Surrogate-model predictions

## monoclinic HfO2, nearest-neighbour configuration of the Li_Hf substitutional defect and the Y-on-Hf substitution
surrogate HSE06 results
binding energy with the Fermi level at mid-gap: -0.45 eV

## α-Al2O3, P on Al's site next to Sr on Al's site
ML-predicted HSE06 results
equilibrium binding energy at the conduction band's bottom: -0.61 eV